# ML estimates for known or invented materials

[ML-HSE06] CaLaCrSnO6 (space group Pc): clamped-ion dielectric permittivity ε(∞) = 4.32
[ML-HSE06] monoclinic WZn8Te7O32 (space group #5): clamped-ion dielectric permittivity ε(∞) = 3.99
[ML-r²SCAN] tetragonal ZnNa2F4 (space group #139): r2SCAN high-frequency relative permittivity = 2.02
[ML-r²SCAN] tetragonal WMn2O4 (space group #95): r2SCAN high-frequency relative permittivity = 6.10
[ML-r²SCAN+U and HSE06] ScAlSiO5 (space group Pna21): clamped-ion dielectric permittivity ε(∞) = 3.07
[ML-HSE06] rhombohedral TiMn3Ba4O12 (space group #166): clamped-ion dielectric permittivity ε(∞) = 5.22
[ML-HSE06] Al4SnO7 (space group Pmn21): clamped-ion dielectric permittivity ε(∞) = 2.95
[ML-r²SCAN+U and HSE06] rhombohedral V3O7P (space group #160): clamped-ion dielectric permittivity ε(∞) = 3.97
[ML-r²SCAN] triclinic AlAgGe3O8 (space group #2): clamped-ion dielectric permittivity ε(∞) = 3.11
[ML-r²SCAN+U and HSE06] orthorhombic Cr5Sb10Cl24F36 (space group #71): clamped-ion dielectric permittivity ε(∞) = 2.60
[ML-HSE06] monoclinic ordered Cs0.75Na0.75Li0.5Se (space group #15): clamped-ion dielectric permittivity ε(∞) = 3.71
[ML-HSE06] trigonal Ni4Mg3Ca3O10 (space group #157): clamped-ion dielectric permittivity ε(∞) = 3.83